Values estimated by a neural network for real and hypothetical materials (not simulated directly)

* Zn3BeTe4 (space group Pmn21, orthorhombic): ML-HSE06 ε∞ 7.2
* ZnV2O6 (space group Pbcn, orthorhombic), aluminum atom occupying a zinc lattice site, at the allowed chemical potentials that minimize its formation energy: ML-r²SCAN with HSE06 band edges (remark: further charges may be stable) defect formation energy E^f for a mid-gap Fermi level -0.4 eV
* Zr2B2N (space group R-3m, rhombohedral): ML-r2SCAN electrical resistivity at 300 K 13 micro-ohm cm
* MgSe (space group P63mc, hexagonal), platinum atom occupying a selenium lattice site: ML-HSE06 (remark: further charges may be stable) trap level Et − Ev (0/−) 2.5 eV
* NaBiGe2O6 (space group C2/c, monoclinic), (110)-oriented surface: ML-r2SCAN surface energy per unit area 0.6 J/m2
* Na10P7I22Br2 (space group P-1, triclinic), (011)-oriented surface: an ML model of the study of adsorption in HSE06 (starting from r²SCAN's structures) fluorine adsorption energy calculated with the HSE06 hybrid functional 0.3 eV
* amorphous 51.5SiO2·34BaO·11.3GeO2·3.1B2O3: ML-r2SCAN (remark: a learned potential made the glass) static relative permittivity εr 8
* K5CrCl8 (space group P31, trigonal): ML-r²SCAN+U and HSE06 ε∞ 2.4
* cubic MgAu (110)/rock-salt KI (100): ML-r²SCAN+rVV10 with HSE06 band edges (remark: this method failed a lab check) n-type Schottky barrier 1.8 eV
* LiSbSiO5 (space group C2/c, monoclinic), lithium-site vacancy: ML-r²SCAN with HSE06 band edges (remark: further charges may be stable) trap level Et − Ev (0/−) 1.5 eV
* WOsSi (space group F-43m, cubic), (100)-oriented surface: ML-r2SCAN surface energy per unit area 3.0 J/m2
* amorphous 45ZnO·15Al2O3·30SnO2·10In2O3: ML-r²SCAN+rVV10 (remark: a learned potential made the glass) energy of formation -2.1 eV per atom
* zinc-blende AlSb (110)/4H SiC (11-20) interface: ML-r²SCAN+rVV10 with HSE06 band edges valence band lineup (AlSb measured from SiC) 1.1 eV
* Ti3Pd5 (space group P4/mmm, tetragonal): ML-r2SCAN electrical resistivity at 300 K 28 micro-ohm cm
* LaCu7O12 (space group Im-3, cubic), copper antisite on the lanthanum site, at the allowed chemical potentials that minimize its formation energy: ML-r²SCAN with HSE06 band edges (remark: further charges may be stable) defect formation energy E^f for a mid-gap Fermi level 2.8 eV
* NiCuSb2 (space group P-3m1, trigonal), (01-13)-oriented surface: ML-r2SCAN E_vac − EF 4.6 eV
* Ba4Sr2LiB5Se14 (space group P-1, triclinic): ML-r2SCAN elastic shear modulus 14 GPa
* ordered Rb4In1.5Ga0.5Pd7 (space group I-4m2, tetragonal): ML-r2SCAN E_form -0.2 eV per atom
* GaP (space group F-43m, cubic), phosphorus self-interstitial: ML-HSE06 (remark: further charges may be stable) trap level Et − Ev (0/−) 1.3 eV
* FeCuSn4 (space group I4/mcm, tetragonal), (101)-oriented surface: ML-RPBE Ead of N using RPBE 1.0 eV
* cubic CaO (100)/trigonal CaO2H2 (0001) interface: ML-r²SCAN+rVV10 with HSE06 band edges valence band lineup (CaO measured from CaO2H2) 1.3 eV
* AlNa2RhH6 (space group P-3m1): ML-r2SCAN CBM effective mass 0.5 m_0
* Cs3Cu5O4 (space group P21, monoclinic), (001)-oriented surface: ML-r2SCAN surface energy per unit area 0.2 J/m2
* Be6Cr5Al (space group P63/mmc, hexagonal): ML-r2SCAN ωp 1.7 eV
* Ba6Ca3Sn6B5N19 (space group P-1, triclinic), neutral barium-site vacancy, μ_Ba at the Ba-rich limit: ML-r2SCAN formation energy E_f 5.7 eV
* KTcO4 (space group I41/a), C on O's site: ML-r²SCAN with HSE06 band edges (remark: further charges may be stable) trap level Et − Ev (0/−) 4.0 eV
* BaMg2Ag3 (space group Cmcm, orthorhombic), (110)-oriented surface: ML-RPBE Ead of H using RPBE -0.2 eV
* Hf2ZrCo2 (space group P4/mbm, tetragonal): ML-r2SCAN bulk modulus B 132 GPa
* Rb7Gd7Zr2Te15Se3 (space group R3): ML-r²SCAN+rVV10 estimated band gap 1.2 eV
* a-In67Se33: ML-r²SCAN+rVV10 (remark: a learned potential made the glass) mass per unit volume 6.1 g/cm^3
* Fe (110)/HfC (001): ML-r²SCAN+rVV10 (remark: this method failed a lab check) work of separation (WoS) 3.2 J/m2
* Bi2AlCrO6 (space group R3, rhombohedral), temperature: 300: ML-r2SCAN average lattice thermal conductivity κL at 300 K without isotope scattering (Boltzmann transport equation, r2SCAN) 5 W/m-K